Neural-network predictions for possibly hypothetical materials

We ran ML-r2SCANh on Bi$_{12}$Lu$_{19}$RuO$_{48}$ (R$\bar{3}$) and found that its energy of formation is -2.77 eV/atom.
When La2O2S (P-3m1) is calculated with ML-DFT-r2SCAN, the energy of formation is -3.46 eV/atom.
We ran ML-DFT-r2SCAN on KPtRu6 (P4/nmm) and found that its energy of formation is 0.14 eV/atom.
When SrTiSb (P4/nmm) is calculated with ML-r2SCAN+rVV10, the energy of formation is -0.81 eV/atom.
We ran ML-DFT-r2SCAN on Rb$_2$Se$_2$O$_7$ (C2/c) and found that its energy of formation is -1.19 eV/atom.
We ran ML-DFT-r2SCAN on Ba$_2$MgCu$_2$In$_3$ (Cm) and found that its energy of formation is -0.32 eV/atom.
We ran ML-r2SCANh on Ag$_4$In$_4$PoO$_4$(VO$_4$)$_7$ (Cm) and found that its energy of formation is -1.75 eV/atom.
We ran ML-DFT-r2SCAN on Zr$_5$MgFe$_4$ (P4/mmm) and found that its energy of formation is 0.00 eV/atom.
When CsSn$_4$NCl$_6$ (F$\bar{4}$3m) is calculated with ML-r2SCAN+U+rVV10, the energy of formation is -1.09 eV/atom.
When Np$_{21}$TiH$_{15}$ (P6$_3$/mmc) is calculated with ML-r2SCAN+rVV10, the energy of formation is -0.23 eV/atom.
We ran ML-DFT-r2SCAN on ordered CeSn$_{0.5}$Si$_{0.5}$ (P2$_1$/m) and found that its energy of formation is -0.72 eV/atom.
We ran ML-DFT-r2SCAN on MgGaCu$_6$Si$_3$Ni$_4$ (P4mm) and found that its energy of formation is -0.23 eV/atom.
We ran ML-DFT-r2SCAN on Bi$_8$Se$_3$S$_2$ (Pnma) and found that its energy of formation is -0.24 eV/atom.
When CsPb$_2$CrBr$_8$ (P$\bar{1}$) is calculated with ML-r2SCAN+U+rVV10, the energy of formation is -1.18 eV/atom.
We ran ML-r2SCAN+rVV10 on BaAsTe$_2$ (C2) and found that its energy of formation is -0.99 eV/atom.
When BaV$_4$Zn$_2$O$_{11}$ (P2/m) is calculated with ML-r2SCAN+U+rVV10, the energy of formation is -2.43 eV/atom.